Output of a DFT surrogate (not first-principles results):

Calculations on a pair of Al_Au and Au_Al antisite defects in SrAu4Al8 in I4/mmm (charge: 0) with ML-r2SCAN yield a formation energy of a close antisite pair of 0.6 eV.
With ML-r2SCAN, we obtain for NiAs-type RhTe a direction-averaged coefficient of linear thermal expansion (CLTE) at room temperature of 14 ppm/°C.
Calculations on DyMgCu4 in F-43m with ML-r2SCAN (remark: 4f levels left out) yield an estimated bandgap energy of 0.0 eV.
With ML-r2SCAN, we obtain for Fe4Co8ZnSi3(0001) in R-3m a γ_surf of 2.6 J m⁻².
Calculations on Sr2NiWO6 in I4/m with ML-r²SCAN+U+rVV10 yield an avg. mh* of 2.6 m_0.
Calculations on BaGaMoF6 in Pnn2 with ML-r²SCAN+U yield an effective mass of a hole (m*h) of 6 m_0.
With ML-r²SCAN+U, we obtain for Sr2Ca4Ti3F24 in C2/m an effective mass of a hole (m*h) of 16 m_0.
Calculations on Ga2AsP(100) [P-4m2] [zincblende (110)] with a Mg2Si(111) [Fm-3m] overlayer with ML-r²SCAN+rVV10 with HSE06 band edges yield a band offset VBM(Mg2Si) − VBM(Ga2AsP) of 0.2 eV.
With ML-r2SCAN, we obtain for In3BiS6 in R3 an estimated bandgap energy of 1.6 eV.
With ML-r²SCAN+rVV10 with HSE06 band edges, we obtain for BaS(100) [Fm-3m] with a Th2N2Te(102) [I4/mmm] overlayer a band offset VBM(Th2N2Te) − VBM(BaS) of 1.7 eV.
Calculations on a TaP(103) [I41md] contact on BaF2(110) [Fm-3m] with ML-r²SCAN+rVV10 with HSE06 band edges (remark: this method failed a lab check) yield an electron Schottky barrier of 3.2 eV.
Calculations on Y8Co13Ir3 in R32 with ML-r2SCAN yield an intraband plasma frequency of 1.8 eV.